Note: every value here is a machine-learned estimate of the named method's result; none was calculated or measured. Some random noise has been added.

At the surrogate DFT-HSE06 level, the pair binding energy (neutral defects, energy released on pairing) for the C–H complex (C_O–H_O) in monoclinic ZrO2 is 0.3 eV.
For the Mo_{W}–Ruᵢ center in 2H-tungsten(IV) selenide (P6₃/mmc), we find the surrogate DFT-HSE06 association energy (neutral pair from neutral constituents, positive if bound) to be 1.1 eV.
Going by surrogate DFT-HSE06, the pair binding energy (neutral pair from neutral constituents, positive if bound) for the (Se(O)–Ta(Be)) defect complex in wurtzite BeO (P6₃mc, no. 186) should be 0.3 eV.
Method: surrogate DFT-HSE06; property: binding energy Eb for neutral defects (energy released on pairing); structure: a hydrogen–gold defect pair (Hᵢ–Auᵢ) in alpha-alumina; value: 3.4 eV.
What does surrogate DFT-HSE06 give for the E_b for neutral pair from neutral constituents (> 0 is attractive) of a Li–Sb defect pair (Li_C–Sb_C) in cubic diamond (C)? 9.50 eV.
For the pair binding energy (neutral pair from neutral constituents, energy cost of separating the pair) of As on Zr's site next to interstitial Hf in monoclinic ZrO2 (P21/c), surrogate DFT-HSE06 yields about 4.0 eV.
Turning to the fluorine–arsenic complex (F_i–As_Si) in 4H-SiC, the surrogate DFT-HSE06 pair binding energy (positive = bound) for neutral defects amounts to 3.01 eV.
The table lists the surrogate DFT-HSE06 binding energy (positive if they attract) (between neutral defects) for a nearest-neighbor Al(i)–Mg(Hf) pair in hafnon (HfSiO4) as 8.3 eV.
The association energy for neutral defects (energy released on pairing) obtained with surrogate DFT-HSE06 for Co at an interstitial site next to a vacancy on the O sublattice (Co_i–V_O) in B1 MgO is about 4.7 eV.
We consider Cl in an interstitial position paired with a La-for-Y substitution in cubic O<sub>3</sub>Y<sub>2</sub>, for which the surrogate DFT-HSE06 binding energy of the complex for neutral pair from neutral constituents (energy released on pairing) is about 0.8 eV.
If surrogate DFT-HSE06 is used for a nearest-neighbor Au(i)–Si(N) pair in wurtzite aluminium nitride (P63mc), the resulting association energy for neutral defects (positive = bound) is 3.0 eV.
The Eb for neutral pair from neutral constituents (positive = bound) for an Al interstitial defect neighboring a Cd-for-Zn substitution in cubic ZnSe, according to surrogate DFT-HSE06, is 0.9 eV.
The surrogate DFT-HSE06 complex binding energy for neutral defects (> 0 is attractive) for a Coᵢ-F_O pair in A-La₂O₃ is 0.21 eV.
